Estimated by a model fitted to DFT

Calculations on lutetium on the hafnium site next to a fluorine interstitial in ferroelectric orthorhombic HfO2 with ML-HSE06 yield a Fermi-level-dependent binding energy at the conduction band's bottom of 0.17 eV.